Estimates, from a fitted model

# ML-estimated elastic modulus E [GPa]
Hf2N2S 229
Ti₂AlO₀.₅₅N₀.₄₅ 256
K4Ti2Pt4S15 40.8
Nb₀.₈₅Mn₂.₁₅ intermetallic 219
hafnium niobium boride (Hf₀.₄₃Nb₀.₅₇B₂) 546
Ti0.95Zr0.05N 456
MgAg₀.₉₆₅Ni₀.₀₀₅Sb₀.₄₉₅N₀.₄₉₅ 95
Rb3Se5 24.0
HfCeTaNiZrC5 298
Ba3Zr2O7 174
Ti₀.₈₈In₀.₁₂ intermetallic 130
strontium molybdenum fluoride (SrMoF₁₀) 31.2
NdReFe₄ intermetallic 142
hafnium ruthenium carbide (HfRu₀.₀₇₆₈C₀.₈₈₃₂) 394
Cr0.951Co0.049 279
Ti₄.₅₇₇₉Ag₀.₃₉₈₁Si₂.₉₃₆Al₀.₀₈₈ 233
Mg4Ga2O 99
niobium iridium carbide (Nb₂IrC) 324
manganese telluride (Mn₂Te₇) 50.0
GaTb₃Bi intermetallic 99
Fe0.94Mn0.06Pt 227
Bi₄O₇Zn 84
titanium praseodymium oxide (Ti₂Pr₂O₇) 218
calcium lanthanum aluminum oxide (CaLa₂Al₂O₇) 240